Surrogate-model predictions

ML-estimated r2SCAN+rVV10 predicts that cubic ZrRu(100) on tetragonal CrO₂(100) has a work of separation of 4.4 J/m². ML-estimated r2SCAN+rVV10 predicts that Heusler Co₂FeGa(100) on monoclinic Al₂O₃(100) (remark: this method failed a lab check: work of separation) has a work of separation of 1.1 J/m². ML-estimated r2SCAN+rVV10 gives monoclinic ScNbO₄(010) on tetragonal AgInS₂(101) a work of separation of 0.6 J/m². ML-estimated r2SCAN+rVV10 gives P-6m2 NbN(10-10) on R-3m KTbS2(10-14) (remark: this method failed a lab check: work of separation) a work of separation of 0.7 J/m². ML-estimated r2SCAN+rVV10 gives the Ag(001)–TiO₂(110) (rutile structure) interface (remark: this method failed a lab check: a work of adhesion's change between two substrates) a work of separation of 1.1 J/m². ML-estimated r2SCAN+rVV10 gives tetragonal AlInAs₂(100) [zincblende (110)] on orthorhombic Ba₃P₄(110) a work of separation of 0.8 J/m². ML-estimated r2SCAN+rVV10 gives the K(110)–TiSi₂(001) (C54 structure) interface (remark: this method has passed no lab check, and failed one on pairs that react) a work of separation of 0.8 J/m². ML-estimated r2SCAN+rVV10 predicts that tetragonal PbTiO₃(100) on orthorhombic Rh₂S₃(001) has a work of separation of 0.8 J/m².